formula; space group; system; functional; remark; result
TiSn2O6; C2/c; (110) surface; ML-r²SCAN; -; ionization potential (IP) 7.71 eV
amorphous Pb79Ta14Te4Ge3 oxide; -; -; ML-r²SCAN+rVV10; a learned potential made the glass; Young's modulus 33.0 GPa
amorphous Mg53Sr38Sc9 oxide; -; -; ML-HSE; a learned potential made the glass; estimated energy gap including band tails 4.25 eV
F in Cu at 500 K; -; -; ML-r²SCAN; -; ΔG_seg (bulk → GB) -0.97 eV
Cr; P4_132; -; ML-r²SCAN; -; bulk modulus 182 GPa
LiAl7HgAu2; Pmm2; -; ML-r²SCAN+rVV10; -; modulus of elasticity in shear 43.9 GPa
GeSeS; P2_1/c; point defect F_Se; ML-r²SCAN+rVV10 with HSE06 band edges; further charges may be stable; charge-state transition level (0/1-) referenced to the VBM 1.40 eV
Zr5Si; Cmmm; -; ML-r²SCAN; -; bulk modulus 104 GPa
1L-MoSSe (S side down) in contact with Ni (111); -; -; ML-r²SCAN+rVV10; -; unrelaxed interfacial cleavage energy 1.48 J m⁻²
Al4SeS8; F-43m; (311) surface; ML-r²SCAN; -; surface formation energy 0.12 J m⁻²
amorphous Zr0.44Hf0.34Ta0.22O2.11; -; -; ML-r²SCAN with HSE06's shift; "a learned potential made the glass; this method failed a lab check"; estimated optical band gap (Tauc) 4.93 eV
amorphous Zr42Ag30In28 oxide; -; -; ML-r²SCAN+rVV10; a learned potential made the glass; gravimetric density 6.44 g/cm³
Y2RuO5(110) surface; C2/c; -; an ML model of the study of adsorption in HSE06 (starting from r²SCAN+rVV10's structures); -; ΔE_O* (HSE06) 1.51 eV
HfPdAu6(111) surface; C2/m; -; an ML model of the study of adsorption in HSE06 (starting from r²SCAN's structures); -; CO adsorption energy (HSE06) -1.03 eV
Li4Mn6SnTe4As8; F-43m; -; ML-r²SCAN; without LO-TO splitting; maximum zone-center phonon frequency (no LO-TO splitting) 325 cm⁻¹
amorphous HfBOxNy (Hf:B = 60:40, O:N = 94:6); -; -; ML-r²SCAN+rVV10; a learned potential made the glass; gravimetric density 7.10 g/cm³
Pt (111) coating on CoSi (001); -; -; ML-r²SCAN+rVV10; this method failed a lab check; work of separation W_sep 4.11 J m⁻²
Cr8Ge6OsRh; Cm; -; ML-r²SCAN; -; enthalpy of formation -0.05 eV/atom
NiRe2O8; C2/m; -; ML-r²SCAN+U+rVV10 and HSE06; -; optical permittivity ε_opt 3.33
Fe3Ag2Sn6Te10; R-3m; -; ML-r²SCAN+rVV10; -; bulk modulus 53 GPa
trigonal CuScS2 (11-20)/rhombohedral MgCN2 (11-20) junction; -; -; ML-r²SCAN+rVV10; this method failed a lab check; work of separation W_sep 0.76 J m⁻²
1L-MoSe2 in contact with Cu3Au (111); -; -; ML-r²SCAN+rVV10; -; unrelaxed interfacial cleavage energy 0.79 J m⁻²
amorphous Lu0.8Si0.2O1.6/InGaAs2; -; -; ML-r²SCAN with hybrid band edges; "a learned potential made the glass; this method failed a lab check"; conduction band offset E_c(Lu0.8Si0.2O1.6) − E_c(InGaAs2) 3.01 eV
ScSbO4; P2_1/c; point defect N_O; ML-r²SCAN with HSE06 band edges; further charges may be stable; charge-state transition level (1+/0) referenced to the VBM 0.57 eV